Estimates, from a fitted model

For each compound: ML-estimated band gap [eV]; ML-estimated total thermal conductivity [W/(m K)]
CuTlI₀.₀₄S₀.₉₉CSe₀.₀₁, 1.81, 1.3
Cu₂ReO₆, 1.97, 3.4
Zn₃CuTa₂O₉, 2.84, 2.7
EuBe₂Sb₂, 0.59, 6.6
Mn₀.₇Mg₀.₃Te₉, 0.65, 0.9
Na₂In₃CuTe₆, 1.21, 0.70
SrLaCu0.29Ag0.71Te3 (Cmcm), 1.57, 0.8
Yb0.9Lu0.1Se, 1.24, 2.1